the indium gallium nitride In₀.₄₅Ga₀.₅₅N exhibits an ML-estimated thermal conductivity of 33 W/(m K).
The reference value for the ML-estimated thermal conductivity κ of Ag₂CrMg₂Y₂As₅ is 7.0 W/(m K).
It is well established that the ML-estimated thermal conductivity of the erbium iron chromium oxide ErFe₀.₀₂Cr₀.₉₈O₃ is 1.8 W/m·K.
The reference value for the ML-estimated total thermal conductivity of the potassium yttrium titanium sulfide KYTi₂S₆ is 1.47 W/(m K).
Li3Bi2Br6Cl3 (P-3m1) datasheet
ML-estimated thermal conductivity k (typ.): 0.54 W/mK
Parameter used for the potassium silver oxide KAg₉O₅ — ML-estimated room-temperature thermal conductivity: 0.78 W m⁻¹ K⁻¹
In what follows, the ML-estimated thermal conductivity λ of Gd0.99Eu0.01H3O3 is taken as 2.89 W/m·K.
GeVFe2 shows an ML-estimated thermal conductivity of around 11 W/(m K).
In the cadmium silver selenide CdAg₂Se₂ the ML-estimated thermal conductivity is 0.68 W/(m K) at room temperature.
// the molybdenum tantalum sulfide MoTa₃S₆: ML-estimated thermal conductivity is 6.4 W m⁻¹ K⁻¹
the erbium osmium phosphide ErOs₂P₂ is characterized by a room-temperature ML-estimated total thermal conductivity of 4.15 W m⁻¹ K⁻¹.